Rough figures, taken from calculations and perturbed at random.

When Sn in place of Ge or Si at the interface of Ge on Si(110) (0.8×10¹⁴ per cm²) is treated with approximate DFT-r2SCAN, the segregation energy (from the interior of Si) is 0.0 eV.
Property: segregation energy (from the interior of Si0.75Ge0.25); system: Sn in place of Ge or Si at the interface of Si0.75Ge0.25 on Si(001) (0.42×10¹⁴ per cm²) (remark: the alloy is an ordered stand-in); approximate DFT-r2SCAN value: about 0.00 eV.
The approximate DFT-HSE06 segregation energy (from the interior of Ge) for substitutional Mg on Ge or Si sites at the Ge/Si0.25Ge0.75(001) interface (1.59×10¹⁴ per cm²) (remark: the alloy is an ordered stand-in) is about 0.04 eV.
In the case of Se in place of Ge or Si at the interface of Ge on Si(110) (1.59×10¹⁴ per cm²), the segregation energy (from the interior of Si) from approximate DFT-HSE06 is about -0.14 eV.
The short answer is that the approximate DFT-HSE06 segregation energy (from the interior of Si0.5Ge0.5) for O as an interstitial at the interface of Si0.5Ge0.5 on Ge(001) (1.55×10¹⁴ per cm²) (remark: the alloy is an ordered stand-in) is -0.06 eV.
Note on Cu (interstitial) at the boundary between the GaAs layer and the underlying Ge(001) (1.55×10¹⁴ per cm²) (remark: another sort of site lies lower): segregation energy (from the interior of GaAs) with approximate DFT-r2SCAN is -0.3 eV.
Within the approximate DFT-HSE06 approximation, the segregation energy (from the interior of In0.25Ga0.75As) for interfacial As-site S in the In0.25Ga0.75As/GaAs(001) heterostructure (1.56×10¹⁴ per cm²) takes the value about 0.1 eV.
Property: segregation energy (from the interior of GaN); system: Be replacing Al or Ga at the interface of AlN grown on GaN(0001) (2.85×10¹⁴ per cm²); approximate DFT-HSE06 value: about -0.05 eV.
The approximate DFT-r2SCAN functional places the segregation energy (from the interior of Al0.5Ga0.5As) for In replacing Al or Ga at the interface of Al0.5Ga0.5As grown on GaAs(001) (0.78×10¹⁴ per cm²) at -0.06 eV.
The approximate DFT-r2SCAN functional places the segregation energy (from the interior of Al0.5Ga0.5As) for interfacial As-site Bi in the Al0.5Ga0.5As/GaAs(001) heterostructure (1.56×10¹⁴ per cm²) at about -0.20 eV.
Question: For Mg replacing Ge or Si at the interface between Ge and the Si(111) substrate (1.95×10¹⁴ per cm²), what is the segregation energy (from the interior of Si) in approximate DFT-HSE06? Answer: about -1.02 eV.
The short answer is that the approximate DFT-HSE06 segregation energy (from the interior of Si) for Bi in place of Ge or Si at the interface of Ge on Si(001) (1.69×10¹⁴ per cm²) is 0.08 eV.
Property: segregation energy (from the interior of Al0.5Ga0.5As); system: Sn replacing Al or Ga at the interface of Al0.5Ga0.5As grown on GaAs(001) (0.78×10¹⁴ per cm²); approximate DFT-r2SCAN value: about 0.02 eV.
Checked the approximate DFT-HSE06 segregation energy (from the interior of Ge) for Sb replacing Ge or Si at the interface between Ge and the Si(001) substrate (1.69×10¹⁴ per cm²) and got about -0.2 eV.
The value we adopt for the approximate DFT-HSE06 segregation energy (from the interior of Ge) of F (interstitial) at the boundary between the GaAs layer and the underlying Ge(110) (1.46×10¹⁴ per cm²) is -0.25 eV.
Estimated segregation energy (from the interior of GaAs) for O (interstitial) at the boundary between the GaAs layer and the underlying Ge(110) (1.46×10¹⁴ per cm²) (approximate DFT-HSE06): about -0.65 eV.
